Output of a DFT surrogate for materials that may not exist (not first-principles results)

a-SiO₂/a-HfO₂ interface with Yb–Lu oxide interlayer (cation ratio 75:25)
functional: ML-r2SCAN meta-GGA
remark: a learned potential made the glass; this method failed a lab check; the HfO2 is largely crystalline
threshold shift: -0.262 V

a-SiO₂/a-HfO₂ interface with Ce–Sn oxide interlayer (cation ratio 75:25)
functional: ML-r2SCAN meta-GGA
remark: a learned potential made the glass; this method failed a lab check; the HfO2 is largely crystalline
threshold shift: -0.416 V

amorphous SiO₂/HfO₂ with a dipole layer of B oxide (10.9×10¹⁴ cations/cm²)
functional: ML-r2SCAN meta-GGA
remark: a learned potential made the glass; this method failed a lab check; the HfO2 is largely crystalline
threshold shift: -0.140 V

a-SiO₂/a-HfO₂ interface with Sn–Ta oxide interlayer (cation ratio 75:25)
functional: ML-r2SCAN meta-GGA
remark: a learned potential made the glass; this method failed a lab check; the HfO2 is largely crystalline
threshold shift: -0.092 V

amorphous SiO2/HfO2 with an oxide layer of 50% Tc and 50% Yb
functional: ML-r2SCAN meta-GGA
remark: a learned potential made the glass; this method failed a lab check; the HfO2 is largely crystalline
threshold shift: -0.175 V

amorphous SiO2/HfO2 with an oxide layer of 50% Ga and 50% Sn, at 3.6×10¹⁴ cations/cm²
functional: ML-r2SCAN meta-GGA
remark: a learned potential made the glass; this method failed a lab check; the HfO2 is largely crystalline
threshold shift: 0.045 V

amorphous SiO2/HfO2 with an oxide layer of 75% Ta and 25% Ba
functional: ML-r2SCAN meta-GGA
remark: a learned potential made the glass; this method failed a lab check; the HfO2 is largely crystalline
threshold shift: -0.550 V

amorphous SiO2/HfO2 with an oxide layer of In, at 3.6×10¹⁴ cations/cm²
functional: ML-r2SCAN meta-GGA
remark: a learned potential made the glass; this method failed a lab check; the HfO2 is largely crystalline
threshold shift: -0.168 V

amorphous SiO₂/HfO₂ with a dipole layer of Ge oxide (10.9×10¹⁴ cations/cm²)
functional: ML-r2SCAN meta-GGA
remark: a learned potential made the glass; this method failed a lab check; the HfO2 is largely crystalline
threshold shift: -0.060 V

a-SiO₂/a-HfO₂ interface with Lu–Tc oxide interlayer (cation ratio 75:25)
functional: ML-r2SCAN meta-GGA
remark: a learned potential made the glass; this method failed a lab check; the HfO2 is largely crystalline
threshold shift: -0.218 V

a-SiO₂/a-HfO₂ interface with Sr–Y oxide interlayer (cation ratio 75:25)
functional: ML-r2SCAN meta-GGA
remark: a learned potential made the glass; this method failed a lab check; the HfO2 is largely crystalline
threshold shift: -1.012 V

a-SiO₂/(Sc,Nb)Ox/a-HfO₂ (interlayer with Sc:Nb = 50:50 and 10.9×10¹⁴ cations cm⁻²)
functional: ML-r2SCAN meta-GGA
remark: a learned potential made the glass; this method failed a lab check; the HfO2 is largely crystalline
threshold shift: -0.106 V